Estimated by a model fitted to DFT

According to ML-r2SCAN+rVV10, Pnma ZrPtGe(001) on Fm-3m Ir(100) has an interface separation energy of 4.59 J m⁻².